Compound; Space group; Method; C44 [GPa]
cubic AgBi5S8; No. 216; ML-r²SCAN; 7.7
Ce8Ti21SnN4; I4/mcm; ML-r²SCAN; 49.2
orthorhombic RbCd2; No. 74; ML-r²SCAN; 6.4
monoclinic Cs5Tl9Zn3Ge; No. 12; ML-r²SCAN; 8.7